None of the values below was calculated or measured; each is a machine-learned estimate of what the named method would yield. Some random noise has been added.

For a system consisting of SiGe, ordered as zinc blende (the real alloy is random) containing S at an interstitial site and the Zn-on-Ge substitution as nearest neighbours, the ML-predicted HSE06 defect binding energy (pair and separate parts all uncharged, positive means bound) is 1.3 eV.
Result for the S interstitial attached to a complex of one vacancy and one Al on adjoining lattice sites in Ge, ML-predicted HSE06 level, attachment energy (one extra neutral interstitial joining a neutral cluster, positive if bound): about 3.5 eV.
In this work, the interstitial binding energy (relative to the existing neutral cluster and a distant neutral interstitial, positive if bound) for a single Zr interstitial held at the Be2V complex in Ge at the ML-predicted HSE06 level is 3.3 eV.
The full dissociation energy (cost of separating the cluster into a vacancy and individual dopants, all neutral) that ML-predicted HSE06 assigns to a vacancy with four Al on neighbouring lattice sites in germanium is 1.6 eV.
ML-predicted HSE06 pair binding energy (neutral charge states, negative if unbound) for Au occupying one Si site next to Cd substituting for Ge in SiGe (F-43m): 1.5 eV.
Result for a vacancy whose nearest neighbours include one N and three Se in Ge (Fd-3m), ML-predicted HSE06 level, total association energy (energy released when the vacancy and all dopants come together, all species neutral): 8.15 eV.
The entry for the Cu_i defect attached to the C2V cluster in germanium records the ML-predicted HSE06 incremental binding energy (separate cluster and interstitial minus the combined complex, all neutral) as about 3.3 eV.
Estimated incremental binding energy (separate cluster and interstitial minus the combined complex, all neutral) for interstitial Mn bound to a vacancy decorated with four Be on adjacent substitutional sites in Ge (ML-predicted HSE06): 1.99 eV.
Within ML-predicted HSE06, the defect-pair binding energy for Ta on a host lattice site in the first coordination shell of substitutional Be in Si (Fd-3m) (remark: all defects neutral) comes to 1.90 eV.
